compound & method & remark & work of separation W_sep [J m-2] \\
\hline
cubic GaN (111)A grown on cubic Ni3Si (110) & ML-r²SCAN+rVV10 & this method failed a lab check & 4.16 \\
cubic Na (110) grown on orthorhombic MgGeN2 (100) & ML-r²SCAN+rVV10 & this method failed a lab check & 1.18 \\
tetragonal PbBrF (001) grown on tetragonal Bi2O2Se (101) & ML-r²SCAN+rVV10 & this method failed a lab check & 0.25 \\
rhombohedral CaPdF6 (01-12) grown on orthorhombic CaBr2 (010) & ML-r²SCAN+rVV10 & this method failed a lab check & 0.67 \\
cubic Ti2C (100) grown on rhombohedral Bi2Te2S (0001) & ML-r²SCAN+rVV10 & this method failed a lab check & 1.37 \\
Pm-3m HoRh(110) on Pbam PbZrO3(001) & ML-r²SCAN+rVV10 & this method failed a lab check & 2.05 \\
hexagonal NbSe2 (0001) grown on tetragonal AlInP2 (001) [zincblende (100)], lattice match 3 & ML-r²SCAN+rVV10 & this method failed a lab check & 0.58 \\
cubic KMgF3 (110) grown on tetragonal MgSiAs2 (100), lattice match 2 & ML-r²SCAN+rVV10 & this method failed a lab check & 0.81 \\
cubic Na (110) grown on hexagonal ZnO (11-20) & ML-r²SCAN+rVV10 & this method failed a lab check & 1.09 \\
monoclinic ZnV2O6 (001) grown on trigonal CaMg2Sb2 (0001) & ML-r²SCAN+rVV10 & this method failed a lab check & 0.96 \\
Fm-3m Li2O(111) on Fm-3m Cs2SnCl6(110), fit 2 & ML-r²SCAN+rVV10 & this method failed a lab check & 0.17 \\
cubic CoGa (111) grown on tetragonal AgAuF4 (100) & ML-r²SCAN+rVV10 & this method failed a lab check & 2.39 \\
cubic Nb (100) grown on monoclinic YTaO4 (001) & ML-r²SCAN+rVV10 & this method failed a lab check & 2.11 \\
rhombohedral AgScO2 (01-12) grown on tetragonal SnO (001) & ML-r²SCAN+rVV10 & this method failed a lab check & 0.46 \\
tetragonal SnO2 (100) grown on tetragonal SrBr2 (001) & ML-r²SCAN+rVV10 & this method failed a lab check & 0.69 \\
tetragonal AgTcO4 (001) grown on tetragonal XeF2 (101) & ML-r²SCAN+rVV10 & this method failed a lab check & 0.31 \\